Approximate values from a learned model for materials that may not exist (not first-principles results).

We ran ML-DFT-HSE06 on Ti5TeO13 (space group R-3c) (remark: without LO-TO splitting) and found that its maximum zone-center phonon frequency (no LO-TO splitting) is 859 cm^-1.
We ran ML-r2SCAN with HSE06's shift on amorphous Si36Al26Ge19Ta19 oxide (remark: a learned potential made the glass; this method failed a lab check) and found that its predicted Tauc bandgap E_g is 5.29 eV.
We ran ML-RPBE on a (111)-oriented Ti4AgZn surface (space group P4/mmm) and found that its ΔE_C (RPBE) is 0.30 eV.
When Sc3CoC4 on Si(001), with segregated C is calculated with ML-DFT-r2SCAN, the energy per unit interface area is 0.45 J/m².
When a rhombohedral Sb2Te3 (0001)/zircon-type HfSiO4 (100) junction, coincidence cell 2 is calculated with ML-r2SCAN+rVV10 (remark: this method failed a lab check), the work of separation W_sep is 0.32 J/m².
When Na6PoO6 (space group I222) is calculated with ML-DFT-r2SCAN, the static relative permittivity is 7.9.
When Sb2ZnSiTe2Se2 (space group C2) is calculated with ML-DFT-r2SCAN, the static relative permittivity is 20.7.
We ran ML-DFT-r2SCAN on Gd on H-terminated diamond(001) and found that its energy per unit interface area is 0.83 J/m².
When PbGeO3/PbSnO3, (001) orientation, at the in-plane lattice constant of LaScO3 is calculated with an ML model of a dielectric-dependent hybrid + SOC (remark: this method failed a lab check), the E_c(PbSnO3) - E_c(PbGeO3) is 1.83 eV.
We ran ML-DFT-r2SCAN on Al2O3 covered by crystalline NbTc, interfacial oxygen 2 nm⁻² (remark: a learned potential made the glass) and found that its ideal work of separation with unrelaxed surfaces is 2.40 J/m².
When a-SiO2/(Sr,La)O_x/a-HfO2 (interlayer with Sr:La = 50:50 and 3.6×10¹⁴ cations cm⁻²) is calculated with ML-DFT-r2SCAN (remark: a learned potential made the glass; this method failed a lab check; the HfO2 is largely crystalline), the ΔV_th is -0.947 V.
We ran ML-DFT-HSE06 on Ca(Ba) in BaMg5Bi4 (space group P-3m1) (remark: further charges may be stable) and found that its trap level E_t − E_v (+/0) is 0.01 eV.
When Li30Sn2Bi3Sb5 (space group P3) is calculated with ML-DFT-r2SCAN, the predicted energy band gap is 0.59 eV.
When a-AsSbS (atomic ratio As:Sb:S = 17:11:72) is calculated with ML-r2SCAN+D3 (remark: a learned potential made the glass), the formation energy is -0.04 eV atom⁻¹.
We ran ML-DFT-HSE06 on Li3Te2Br (space group R-3c) and found that its predicted energy band gap is 1.58 eV.
When a-GeSbTe (atomic ratio Ge:Sb:Te = 20:8:72) is calculated with ML-r2SCAN with HSE06's shift (remark: a learned potential made the glass; this method failed a lab check), the predicted Tauc bandgap E_g is 0.54 eV.
We ran ML-DFT-r2SCAN on a (100)-oriented Lu5Si4 surface (space group Pnma) and found that its surface formation energy is 1.36 J/m².
When a dilute F solute in Mn (space group P4_132) is calculated with ML-DFT-r2SCAN, the solution enthalpy referenced to the pure solute element is -1.35 eV.
We ran ML-r2SCAN+rVV10 on Fm-3m NbN(100) on Fm-3m NaCl(110), fit 2 (remark: this method failed a lab check) and found that its work of separation W_sep is 0.51 J/m².
We ran ML-r2SCAN+rVV10 with HSE06 band edges on W(110) on ZnF2(110) (rutile structure) and found that its E_c − E_F at the interface is 1.65 eV.
We ran ML-r2SCAN+rVV10 on ordered MnTe0.5Se0.5 (space group P2_12_12) and found that its formation enthalpy is -0.66 eV atom⁻¹.
We ran ML-PBEsol + SOC on ZrSnSe (space group P2_1/m) and found that its intrinsic resistivity at 300 K is 45.5 μΩ cm.
We ran ML-r2SCAN with HSE06 band edges on the ZrNi–Cd2SeTe (001) interface (remark: this method failed a lab check) and found that its E_c − E_F at the interface is -0.04 eV.
When Rb2CdGeTe4 (space group Fddd) is calculated with ML-r2SCAN+rVV10, the electron effective mass is 0.59 mₑ.